Learned estimates of DFT results for known or invented materials

Ag₃PaO₄ (space group #12) by ML-r2SCAN meta-GGA -> ΔHf -1.72 eV/atom
P21/m Zn3Mo2O9(001) on F-43m CdS(111)A by ML-r2SCAN+rVV10 with HSE06 band edges -> Ev(Zn₃Mo₂O₉) - Ev(CdS) -1.17 eV
Cs₂UO₂Cl₄ (space group #2) by ML-r2SCAN+rVV10 -> effective mass of electrons 44 m_0
Mn₃Ni₂Cu₂Sb₄ (space group #115) by ML-r2SCAN meta-GGA -> ΔHf -0.22 eV/atom
Mg₅Se₄S (space group #71), S vacancy, in the growth environment that most promotes this defect by ML-r2SCAN with HSE06 band edges (remark: further charges may be stable) -> midgap formation energy -0.02 eV
single-layer InSe supported on NiSi₂(110) by ML-r2SCAN+rVV10 with HSE06 band edges (remark: this method failed a lab check) -> n-type barrier height 0.52 eV
AlSb(110) with a BeCu overlayer by ML-r2SCAN with HSE06 band edges (remark: this method failed a lab check) -> n-type barrier height 0.84 eV
cubic RhSi(100)/tetragonal SnO₂(110), fit 2 by ML-r2SCAN+rVV10 (remark: this method failed a lab check) -> interface separation energy 1.59 J/m^2
K₂Gd₄Ag₄Se₉ (space group #12), (111̄) surface plane by ML-r2SCAN meta-GGA -> surface energy 0.45 J/m^2
hexagonal Mo₂GaC(101̄2) on Ca₃Ga₂O₆(001) (I4/mmm) by ML-r2SCAN+rVV10 with HSE06 band edges (remark: this method failed a lab check) -> n-type barrier height 0.37 eV
PCu7 (space group Fm-3m) by ML-r2SCAN meta-GGA -> shear modulus 48.2 GPa
SrPdO₃ (space group #182) by ML-HSE06 hybrid DFT -> estimated band gap Eg 3.33 eV
Al₃Zn₁₀CuNi₂Au₅ (space group #148), (011) surface plane by ML-r2SCAN meta-GGA -> surface energy 1.09 J/m^2
Ba₃BiI₃ (space group #221) by ML-r2SCAN+rVV10 -> hole effective mass mh* 0.37 m_0
Mg₂Sc₁₅Nb₃N₂₀ (space group #160), (112̄0) surface plane by ML-RPBE -> nitrogen adsorption energy calculated with the RPBE functional -0.09 eV
Ba₂RuIr₃C₄ (space group #115), (001) surface plane by ML-r2SCAN meta-GGA -> surface energy 0.74 J/m^2